- Au₂O₃F (space group Amm2): ML-r²SCAN+U high-frequency edge of the phonon DOS 809 cm^-1
- BaCuAg (space group I-4m2): ML-DFT-r2SCAN high-frequency edge of the phonon DOS 157 cm^-1
- Th₅W₂O₁₂ (space group Pmn2₁): ML-r²SCAN+U high-frequency edge of the phonon DOS 715 cm^-1
- VCoCe₂O₈ (space group R3̄): ML-DFT-r2SCAN high-frequency edge of the phonon DOS 768 cm^-1
- V₄Ni₂N (space group Fd3̄m): ML-DFT-r2SCAN high-frequency edge of the phonon DOS 649 cm^-1
- MnMo(PO₄)₂ (space group P2₁/m): ML-r²SCAN+U high-frequency edge of the phonon DOS 1244 cm^-1
- ytterbium thioaluminate (space group Cccm): ML-DFT-r2SCAN high-frequency edge of the phonon DOS 528 cm^-1
- Rb₂TeS₃ (space group P2₁/c): ML-r²SCAN+rVV10 high-frequency edge of the phonon DOS 390 cm^-1
- HgMn₃Br₈ (space group R3̄m): ML-r²SCAN+U+rVV10 high-frequency edge of the phonon DOS 212 cm^-1
- LaYMgPtO6 (space group Cc): ML-r²SCAN+U high-frequency edge of the phonon DOS 697 cm^-1
- La3LuO6 (space group R-3): ML-DFT-r2SCAN high-frequency edge of the phonon DOS 576 cm^-1
- B₈SbAs₅P₂ (space group P2₁3): ML-DFT-r2SCAN high-frequency edge of the phonon DOS 796 cm^-1